Machine-learning estimates, not calculations

Q: What does estimated HSE06 give for the Ta_Hf-C_i pair in monoclinic HfO2?
A: The binding energy (positive if they attract) (Fermi level at mid-gap) is 0.08 eV.

Task: estimate the ML-estimated HSE06 result for Ca on W's site next to P on Se's site in bulk 2H-WSe2.
Answer: binding energy (positive if they attract) (Fermi level at the valence band's top) 0.85 eV

Q: What does ML-predicted HSE06 give for a complex of the P-on-Ga substitution and Zr occupying one In site at nearest-neighbour separation in InGaZnO4 in P2/m (an ordered alloy)?
A: The association energy for P_Ga(+2) + Zr_In(+1) → P_Ga–Zr_In(+3) is -0.38 eV.

Task: estimate the estimated HSE06 result for a complex of C at a Si site and K on the Si site in α-quartz SiO2.
Answer: binding energy (positive if they attract) (C_Si(0) + K_Si(+1) → C_Si–K_Si(+1)) 2.03 eV

Q: What does ML-predicted HSE06 give for a single Hf atom replacing Ga as a nearest neighbour of Cr at an interstitial site in hexagonal GaN?
A: The binding energy (positive if they attract) (between neutral defects) is 0.43 eV.

Q: What does estimated HSE06 give for a nearest-neighbor pair of a Zn_Ga substitution and substitutional Sb on the Ga sublattice in β-Ga2O3 in C2/m?
A: The reaction energy gain for Sb_Ga(+2) + Zn_Ga(-1) → Sb_Ga–Zn_Ga(+1) is 0.95 eV.

Task: estimate the estimated HSE06 result for interstitial N beside a S atom occupying an O site in bixbyite In2O3 in Ia-3.
Answer: binding energy for E_F pinned at the conduction band's bottom 0.22 eV

Task: estimate the estimated HSE06 result for one Sc atom in place of a host Zn atom adjacent to one H atom in an interstitial position in wurtzite ZnO in P63mc.
Answer: complex binding energy for total charge 0 -0.38 eV

Task: estimate the ML-estimated HSE06 result for the 1NN complex of one H atom in an interstitial position with one Te atom in place of a host Ge atom in Ge-I.
Answer: binding energy in the neutral charge state 1.82 eV

Q: What does surrogate HSE06 give for a Co_i interstitial beside a vacancy on the N site in wurtzite AlN?
A: The charge-conserving binding energy for v_N(+1) + Co_i(+1) → v_N–Co_i(+2) is 0.18 eV.

Task: estimate the surrogate HSE06 result for I occupying one O site with substitutional Ti on the Hf site as its nearest neighbour in HfZrO4 in Pc (an ordered alloy).
Answer: binding energy when E_F lies at mid-gap 0.9 eV

Q: What does ML-HSE06 give for the Al_Si-V_Si complex in silicon?
A: The reaction energy gain for Al_Si(-1) + v_Si(0) → Al_Si–v_Si(-1) is 1.2 eV.

Q: What does surrogate HSE06 give for S on W's site next to Zn on W's site in bulk 2H-WS2?
A: The binding energy for S_W(0) + Zn_W(-2) → S_W–Zn_W(-2) is 0.36 eV.

Q: What does estimated HSE06 give for the Cu_i defect as a nearest neighbour of Be occupying one Ga site in zinc-blende GaAs?
A: The pair binding energy at total charge 0 is 0.53 eV.

Q: What does ML-HSE06 give for Ga on Si's site next to interstitial N in 4H-SiC in P63mc?
A: The binding energy of the pair in charge state -1 is 0.07 eV.

Q: What does ML-HSE06 give for the Li_Mg substitutional defect as a nearest neighbour of P substituting for O in MgO in Fm-3m?
A: The binding energy of the pair in charge state +6 is 3.36 eV.